Surrogate-model predictions for known or invented materials (not simulated directly):

ML-r2SCAN+rVV10 run on La6Sb3TeSn2 in C2/m finished: plasma frequency = 2.17 eV
ML-r2SCAN run on Hg₈ScRh₇F₄₀ in P1̄ finished: formation energy = -1.88 eV/atom